## a-Al2O3–crystalline Mo3Ba interface
ML-r²SCAN results
remark: a learned potential made the glass
unrelaxed work of separation: 2.51 J/m²